Approximate values: calculated results with some random noise added.

If approximate dielectric-dependent hybrid with spin–orbit coupling is used for β-Ga1.75In0.25O3/β-Ga2O3, coherently strained to (−201)-oriented β-Al0.5In0.25Ga1.25O3, the resulting conduction band offset (second layer relative to the first layer) is about -0.1 eV.
We report the approximate HSE06 migration energy barrier along the [0 0 1] direction for Mn_i diffusion in rutile GeO2 (q = +1, unpaired electrons: 4) (remark: At the lowest form or the saddle a carrier is only weakly bound, and spreads over much of the supercell) as 1.4 eV.
Evaluating the pair binding energy (neutral defects, energy cost of separating the pair) for Si on Hf's site next to Si on Hf's site in monoclinic HfO2 (P21/c) with approximate HSE06 gives about 1.33 eV.
Note that the approximate HSE06 migration energy barrier along the [0 1 0] direction for B_i diffusion in orthorhombic YF3 (q = +3) is 1.58 eV.
Note on PtSTe/WSi2N4 bilayer (remark: this method failed a lab check: barrier for holes): valence band offset (bottom layer relative to the top layer) with approximate r²SCAN+rVV10 with HSE06 band edges is -0.5 eV.
For Hg in Co at 400 K, the approximate r²SCAN ΔG_seg at grain boundaries is about -0.94 eV.
The approximate dielectric-dependent hybrid with spin–orbit coupling conduction band offset (second layer relative to the first layer) for β-AlGa0.75In0.25O3/β-Al0.25In0.25Ga1.5O3, coherently strained to (−201)-oriented β-Ga2O3 is -0.3 eV.
For a system consisting of a defect pair of substitutional B on the Si site and an O vacancy defect (B_Si–v_O) in α-quartz SiO2 (P3221), the approximate PBE0 (0/+) defect level above the top of the valence band is about 4.76 eV.
Evaluating the 3D migration energy barrier Em for Ti migration by the interstitial mechanism in C (Fd-3m, diamond-cubic, charge 0) with approximate HSE06 gives 1.80 eV.
The value we adopt for the approximate r²SCAN GB segregation energy E_seg per defect of a Σ11(332) grain boundary in tungsten with host atoms replaced by fluorine at the most spacious site and by hydrogen at the most crowded site is -1.3 eV.
In the case of Al migration by the vacancy mechanism in Ni (Fm-3m, fcc, on Ni's site, paired with a vacancy of Ni), the activation energy for diffusion from approximate r²SCAN is about 2.90 eV.
For Ti_i diffusion in rhombohedral LaAlO3 (q = +2) (remark: At the highest saddle the closed shell isn't the lowest electronic state; If the spin changes on the way, to 2 unpaired electrons, the barrier in r2SCAN could be as low as 0.64 eV; If the spin changes on the way, to 2 unpaired electrons, the barrier in HSE06 could be as low as 0.59 eV), we find the approximate r²SCAN migration energy barrier along the [1 2 -1] direction to be 1.4 eV.
The approximate HSE06 functional places the pair binding energy ((In_Ga–F_i)⁻ from In_Ga⁰ + F_i⁻, energy cost of separating the pair) for a defect pair of substitutional In on the Ga site and F in an interstitial position (In_Ga–F_i) in wurtzite GaN (P63mc) (remark: In_Ga–F_i can rearrange into a lower defect; F_i can rearrange into a lower defect) at about 0.01 eV.
In approximate HSE06, the highest transition state energy for dopant hopping associated with As migration by the vacancy mechanism in Si3N4 (P63/m, β-phase, on N's site, paired with a vacancy of N, charge +1) is 3.86 eV.
The entry for v_Nb-mediated Zn_Nb diffusion in bcc Nb records the approximate r²SCAN Eb (solute–vacancy, positive = attractive) as about 0.32 eV.
